Values estimated by a neural network for known or invented materials:

When FeAgHo₃Te₇ (space group P6₃) is calculated with ML-r²SCAN, the average speed of sound is 1.7 km/s.
We ran ML-r²SCAN on ZnRh₂V (space group P4/mmm) and found that its imaginary part of the dielectric constant due to interband transitions at 1.25 eV is 38.